crystal  symmetry  system  functional  remark  result
CuOsF6  #8  -  ML-hybrid DFT (HSE06)  -  estimated band gap 2.3 eV
Nb2GaCo2Cu12Ni4  P-3m1  -  ML-DFT (r2SCAN)  -  free-carrier plasma frequency 2.8 eV
Ca3Re6Hg6O23  Fd-3m  -  ML-hybrid DFT (HSE06)  -  estimated band gap 0.0 eV
AsNi2F  #166  -  ML-r2SCAN+rVV10  -  shear elastic modulus 31 GPa
GaNbO4  #12  N atom occupying an O lattice site  ML-r2SCAN with HSE06 band edges  further charges may be stable  acceptor ionization energy (0/-1) 2.1 eV
Al3Sc(111) on top of HfO2(100) (polar orthorhombic hafnia structure)  -  -  ML-r2SCAN+rVV10 with HSE06 band edges  -  E_c − E_F at the interface 1.6 eV
Ca7Ge9O25  #221  -  ML-GW (G0W0@r2SCAN)  -  estimated band gap 4.3 eV
NiZn  #123  (113) surface plane  ML-DFT (r2SCAN)  -  work function Φ 4.4 eV
FrK12LiAt2Cl12  #156  -  ML-r2SCAN+rVV10  -  m_h* 3.0 mₑ
C4H10BN3  P21/c  -  ML-r2SCAN+rVV10  -  electron effective mass m* 3 mₑ
a-Si0.25C0.75 (2.043 g/cc)  -  -  ML-r2SCAN+rVV10  a learned potential made the glass  Young's modulus (Y) 155 GPa
PbOsF6  #2  -  ML-DFT (r2SCAN)  -  m_h* 12 mₑ